Surrogate-model predictions

1. monoclinic hafnia (P21/c, #14), substitutional potassium impurity at the hafnium site next to carbon in an interstitial position: ML-estimated HSE06 hybrid DFT binding energy (positive if they attract) (Fermi level at the conduction band's bottom) -1.06 eV